Rough figures, taken from calculations and perturbed at random

3C-SiC, H interstitial and N substituting for C side by side by approximate HSE06 => binding energy (positive if they attract) (N_C(+1) + H_i(-1) → N_C–H_i(0)) 0.79 eV
diamond, As_C substitutional defect paired with the Si_C substitutional defect at nearest-neighbour distance by approximate HSE06 => pair binding energy for a Fermi level at mid-gap -2.22 eV
wurtzite GaN, Ca substituting for Ga paired with a Ga interstitial by approximate HSE06 => binding energy (positive if they attract) (between neutral defects) 3.55 eV
monoclinic ZrO2 in P21/c, F_i defect as a nearest neighbour of the Hf_Zr substitutional defect by approximate HSE06 (remark: Hf_Zr–F_i can rearrange into a lower defect; the host may rearrange around F_i(0); F_i can rearrange into a lower defect) => association energy for Hf_Zr(0) + F_i(0) → Hf_Zr–F_i(0) -0.09 eV
polar orthorhombic HfO2, Mg in place of one Hf atom next to Y on the Hf site by approximate HSE06 (remark: the host may rearrange around Mg_Hf(0)) => reaction energy gain for Mg_Hf(0) + Y_Hf(-1) → Mg_Hf–Y_Hf(-1) 0.62 eV
θ-Al2O3, nitrogen at an oxygen site paired with a vacant aluminum site by approximate HSE06 (remark: N_O–v_Al(-4) may not be converged; N_O–v_Al can rearrange into a lower defect; v_Al(-3) may not be converged) => binding energy of the complex formed via N_O(-1) + v_Al(-3) → N_O–v_Al(-4) -1.66 eV
zinc-blende GaAs in F-43m, Si on As's site next to Zn on Ga's site by approximate HSE06 => binding energy (positive if they attract) (Si_As(-1) + Zn_Ga(-1) + 2 h⁺ → Si_As–Zn_Ga(0)) -0.18 eV
Ge-I, nearest-neighbour pair of a single Sn atom replacing Ge and the H interstitial by approximate HSE06 => binding energy of the neutral pair -0.48 eV
β-Ga2O3, Ge on Ga's site next to Zn on Ga's site by approximate HSE06 => pair binding energy (Ge_Ga(+1) + Zn_Ga(0) → Ge_Ga–Zn_Ga(+1)) 0.51 eV